Machine-learning estimates, not calculations

{"compound": "polar orthorhombic HfO2", "system": "nearest-neighbor pair of substitutional Sr on the Hf sublattice and P replacing an O atom", "method": "estimated HSE06", "binding energy (positive if they attract) (P_O(-1) + Sr_Hf(-2) → P_O–Sr_Hf(-3)) [eV]": -0.35}